Surrogate-model predictions for known or invented materials (not simulated directly):

When Y2Rh2Mg (Cmmm, orthorhombic) is calculated with ML-r2SCAN meta-GGA, the interband ε2 at 1.25 eV is 24.8.
When ordered Ba0.4Ca0.6GaSi (P-6m2, hexagonal) is calculated with ML-r2SCAN meta-GGA, the interband ε2 at 1.25 eV is 9.9.